Calculated results with some random noise added

Crystal & Space group & System & Method & Remark & Result \\
\hline
baddeleyite-type HfO$_{2}$ & - & ($\mathrm{La_{Hf}}$–$\mathrm{C_{O}}$) defect complex & approximate HSE06 & - & transition level above valence band (-1/-2) 3.82 eV \\
4H-SiC & - & ($\mathrm{H_{i}}$–$\mathrm{Ge_{Si}}$) defect complex & approximate HSE06 & - & binding energy (positive if they attract) (between neutral defects) 0.29 eV \\
rhombohedral LaAlO3 & R-3c & Ca on La's site next to Ca on La's site & approximate HSE06 & - & binding energy (positive if they attract) (Ca_La(0) + Ca_La(+1) → Ca_La–Ca_La(+1)) 0.06 eV \\
monoclinic ZrO2 & P21/c & Al on Zr's site next to Al on Zr's site & approximate HSE06 & - & transition level above valence band (0/-2) 1.6 eV \\
α-quartz SiO$_{2}$ & No. 154 & ($\mathrm{S_{O}}$–$\mathrm{Al_{Si}}$) defect complex & approximate HSE06 & - & transition level below conduction band (+2/+1) 5.61 eV \\
Si-I & - & ($\mathrm{Ni_{i}}$–$\mathrm{S_{Si}}$) defect complex & approximate HSE06 & - & binding energy (positive if they attract) (S_Si(0) + Ni_i(0) → S_Si–Ni_i(0)) 0.8 eV \\
wurtzite GaN & P63mc & B on Ga's site next to Cd on Ga's site & approximate HSE06 & - & binding energy (positive if they attract) (Fermi level at mid-gap) -0.02 eV \\
InGaZnO$_{4}$ & No. 10 & ($\mathrm{F_{i}}$–$\mathrm{N_{O}}$) defect complex, chemically ordered alloy & approximate HSE06 & N_O–F_i can rearrange into a lower defect; F_i can rearrange into a lower defect & binding energy (positive if they attract) (Fermi level at the conduction band's bottom) -0.48 eV \\
CaF2 & Fm-3m & Sn migration by the interstitial mechanism, fluorite-type, charge +2 & approximate r²SCAN & r2SCAN's barrier changed by -0.37 eV from the smaller supercell to the larger, so it may not be converged in the cell's size & migration barrier (in all three dimensions) 2.69 eV \\
CuAu-I ordered InGaAs2 & P-4m2 & Te on As's site next to Te on As's site, an ordered alloy & approximate HSE06 & - & binding energy (positive if they attract) (Fermi level at mid-gap) -0.38 eV \\
HfSiO4 & I41/amd & P on Si's site next to interstitial H & approximate HSE06 & - & binding energy (positive if they attract) (P_Si(+1) + H_i(+1) → P_Si–H_i(+2)) -0.58 eV \\
cubic diamond (C) & - & ($\mathrm{O_{C}}$–$\mathrm{B_{C}}$) defect complex & approximate HSE06 & - & transition level above valence band (+1/0) 1.22 eV \\
Au & Fm-3m & F migration by the interstitial mechanism, fcc & approximate r²SCAN & - & migration barrier (in all three dimensions) 0.54 eV \\
zinc-blende InP & - & tungsten diffusing interstitially, +1 charge state, unpaired electrons: 1 & approximate HSE06 & The search reached its limit of time before it had tried every likely hop, so a lower path is likelier than usual; If the spin changes on the way, to 3 unpaired electrons, the barrier in r2SCAN could be as low as 0.95 eV; If the spin changes on the way, to 3 unpaired electrons, the barrier in HSE06 could be as low as 0.78 eV & migration barrier (in all three dimensions) 1.92 eV \\
cuprite Cu$_{2}$O & - & calcium diffusing interstitially, +2 charge state & approximate r²SCAN & - & migration barrier (in all three dimensions) 0.77 eV \\
zinc-blende BN & - & ($\mathrm{V_{N}}$–$\mathrm{Si_{B}}$) defect complex & approximate HSE06 & v_N can rearrange into a lower defect & binding energy (positive if they attract) (Si_B(-1) + v_N(-1) → Si_B–v_N(-2)) 7.58 eV \\
ordered Hf$_{0.5}$Zr$_{0.5}$O$_{2}$ & No. 7 & ($\mathrm{Si_{Hf}}$–$\mathrm{Al_{Hf}}$) defect complex, chemically ordered alloy & approximate HSE06 & the host may rearrange around Al_Hf–Si_Hf(+2); the host may rearrange around Al_Hf(+1) & binding energy (positive if they attract) (Al_Hf(+1) + Si_Hf(+1) → Al_Hf–Si_Hf(+2)) 0.28 eV \\
beta-Ga$_{2}$O$_{3}$ & - & ($\mathrm{N_{O}}$–$\mathrm{F_{O}}$) defect complex & approximate HSE06 & F_O–N_O(+4) may not be converged & transition level above valence band (+4/+2) 0.9 eV \\
sinoite (Si$_{2}$N$_{2}$O) & - & ($\mathrm{P_{Si}}$–$\mathrm{Al_{Si}}$) defect complex & approximate HSE06 & - & binding energy (positive if they attract) (Al_Si(-1) + P_Si(+1) → Al_Si–P_Si(0)) 1 eV \\
zincite (ZnO) & - & ($\mathrm{In_{Zn}}$–$\mathrm{Cl_{O}}$) defect complex & approximate HSE06 & - & binding energy (positive if they attract) (between neutral defects) -0.51 eV \\
cubic Sc2O3 & Ia-3 & vacancy of Sc next to interstitial H & approximate HSE06 & - & binding energy (positive if they attract) (between neutral defects) 5.36 eV \\
wurtzite AlN & - & ($\mathrm{N_{i}}$–$\mathrm{Y_{Al}}$) defect complex & approximate HSE06 & - & binding energy (positive if they attract) (between neutral defects) 0.59 eV \\
fcc Ni & - & titanium–vacancy pair moving on the nickel sublattice & approximate r²SCAN & - & migration barrier (in all three dimensions) 1.11 eV \\
β-Si$_{3}$N$_{4}$ & - & ($\mathrm{Ge_{Si}}$–$\mathrm{C_{Si}}$) defect complex & approximate HSE06 & - & binding energy (positive if they attract) (C_Si(-2) + Ge_Si(0) → C_Si–Ge_Si(-2)) 0.3 eV \\